compound, symmetry, system, method, remark, result
Sr3Al2Bi2Te11, P-6m2, -, ML-rev-vdW-DF2, -, predicted VBM–CBM gap 0.11 eV
amorphous Si39Al18Sr43, -, -, ML-r2SCAN with HSE06's shift, a learned potential made the glass; this method failed a lab check, predicted Tauc bandgap E_g 2.02 eV
InGa7Sb8, F-43m, -, ML-r2SCAN, -, G-modulus 32.3 GPa
R32 Ni3S2(01-12) on C2/m Al2O3(100), -, -, ML-r2SCAN+rVV10 with HSE06 band edges, this method failed a lab check, n-type Schottky barrier height 3.07 eV
Tl(0001) on La2SiO5(100) (X1 oxyorthosilicate structure), -, -, ML-r2SCAN+rVV10 with HSE06 band edges, -, n-type Schottky barrier height 2.51 eV
Li2Pt(IO3)6, P3, N on O's site, ML-HSE06, further charges may be stable, (0/-) charge transition level above the VBM 2.24 eV
Ca5Si3/InAs(110) Schottky contact, -, -, ML-r2SCAN, -, interfacial energy -0.80 J m⁻²
K2DyCl5, P63/m, -, ML-r2SCAN+rVV10, -, electron effective mass 2.51 m_e